Machine-learning estimates, not calculations

4H-SiC, diffusion of C-site Ba via C vacancies, +2 charge state
functional: ML-r2SCAN
migration barrier: 5.17 eV